ordered Sr$_{0.2}$Ca$_{0.8}$Te (C2/m), at 300 K
functional: ML-r²SCAN+rVV10
isotopically pure lattice thermal conductivity: 6.2 W/mK

Cd$_{3}$Pt–amorphous hafnium oxide interface
functional: ML-r2SCAN
remark: a learned potential made the glass
unrelaxed W$_{sep}$: 0.80 J/m2

ordered Hg$_{0.5}$Zn$_{0.5}$S (Pmn2$_{1}$), lanthanum substitutional on mercury
functional: ML-DD-RSH-CAM
remark: further charges may be stable
charge-state transition level (1+/0) referenced to the VBM: 1.89 eV

NiTaP$_{8}$ (P$\bar{3}$1c), (10$\bar{1}$2) facet
functional: ML-r²SCAN+rVV10
surface energy per unit area: 1.17 J/m2

amorphous silicon titanium lanthanum oxynitride (Si$_{0.53}$Ti$_{0.24}$La$_{0.23}$O$_{0.754}$N$_{0.754}$)
functional: ML-r2SCAN
remark: a learned potential made the glass
static dielectric constant: 16.7

In$_{31}$GdO$_{48}$ (P2), gadolinium–oxygen anti-site defect pair, charge: 0
functional: ML-r2SCAN
formation energy of a close antisite pair: 7.95 eV

Mo3Si on amorphous Al2O3 with 4.5 O/nm² between them
functional: ML-r2SCAN
remark: a learned potential made the glass; this method failed a lab check
eWF: 4.66 eV

MgGeAsP (I2$_{1}$2$_{1}$2$_{1}$)
functional: ML-HSE06, on the structure from r²SCAN+rVV10
high-frequency dielectric constant (HSE06): 8.7

Pt$_{3}$ZnSc$_{2}$Si$_{4}$ (P$\bar{4}$m2)
functional: ML-r2SCAN
formation enthalpy: -0.90 eV atom⁻¹

Y6C2OSe3 (C2/m)
functional: ML-r2SCAN
formation enthalpy: -1.81 eV atom⁻¹

SnRbFrTeSe$_{2}$ (C2/m)
functional: ML-r²SCAN+rVV10
electron effective mass m*: 0.66 m0

magnesium hafnate (R$\bar{3}$), (0001) facet
functional: ML-r2SCAN
meta-GGA (r2SCAN) adsorption energy for *F: 1.81 eV